Compound & Symmetry & System & Method & Remark & Transition level ε(0/1−) measured from the VBM [eV] \\
\hline
ordered Hg₀.₂₅Zn₀.₇₅Se & #31 & Li-for-Hg substitution (Li_Hg) & ML-HSE06 & further charges may be stable & 0.04 \\
B6As & R-3m & Rh on As's site & ML-r2SCAN with HSE06 band edges & further charges may be stable & 2.10 \\
Sr₃P₁₄ & #14 & missing Sr atom (v_Sr) & ML-r2SCAN with HSE06 band edges & further charges may be stable & 0.54 \\
ordered Cd₀.₇₅Zn₀.₂₅Se & #121 & N-for-Se substitution (N_Se) & ML-HSE06 & further charges may be stable & 0.14 \\
TlGaTeO₆ & #163 & missing Ga atom (v_Ga) & ML-HSE06 & further charges may be stable & 1.65 \\
AlSiO₃ & #162 & Br-for-O substitution (Br_O) & ML-r2SCAN with HSE06 band edges & further charges may be stable & 4.96 \\
LiLuCo₃TeS₄ & #147 & Li on the Lu site (Li_Lu) & ML-r2SCAN with HSE06 band edges & further charges may be stable & 0.27 \\
ordered WP₂Te₀.₅Se₁.₅ & #6 & F-for-Se substitution (F_Se) & ML-HSE06 & further charges may be stable & 0.96 \\
Co3InSnS2 & R-3m & N on S's site & ML-r2SCAN with HSE06 band edges & further charges may be stable & 0.25 \\
BeB4Te7 & Pmn21 & Te on B's site & ML-DD-RSH-CAM & further charges may be stable & 0.90 \\
LaSbO4 & P21/c & W on Sb's site & ML-r2SCAN with HSE06 band edges & further charges may be stable & 4.36 \\
CsDySe₄ & #125 & N-for-Se substitution (N_Se) & ML-r2SCAN+rVV10 with HSE06 band edges & further charges may be stable; 4f levels left out & 0.29 \\
Sr2PtHfO6 & C2/m & interstitial Pt & ML-r2SCAN with HSE06 band edges & further charges may be stable & 2.45 \\
BAsO₄ & #152 & N-for-O substitution (N_O) & ML-HSE06 & further charges may be stable & 3.28 \\
Ca₂TiSnSi₂O₁₀ & #2 & Ni-for-Sn substitution (Ni_Sn) & ML-r2SCAN with HSE06 band edges & further charges may be stable & 1.93 \\
CuCaGaS₃ & #8 & O-for-S substitution (O_S) & ML-HSE06 & further charges may be stable & 2.04 \\
SrSiN₂ & #14 & Li-for-Sr substitution (Li_Sr) & ML-DD-RSH-CAM & further charges may be stable & 0.66 \\
Sc₂WO₆ & #19 & N-for-O substitution (N_O) & ML-r2SCAN with HSE06 band edges & further charges may be stable & 2.00 \\
B₉SbAs₆P₂ & #36 & missing P atom (v_P) & ML-DD-RSH-CAM & further charges may be stable & 0.88 \\
Mg₂GeO₄ & #227 & N-for-O substitution (N_O) & ML-r2SCAN with HSE06 band edges & further charges may be stable & 3.19 \\
Sr2MgGe2O7 & P-421m & N on O's site & ML-DD-RSH-CAM & further charges may be stable & 4.17 \\
Ag2GeSe2S & P-4 & Ag vacancy & ML-HSE06 & further charges may be stable & 0.06 \\
SrSc2O4 & Pnma & Rh on Sc's site & ML-HSE06 & further charges may be stable & 3.31 \\
LiNb₃O₈ & #63 & N-for-O substitution (N_O) & ML-HSE06 & further charges may be stable & 1.52 \\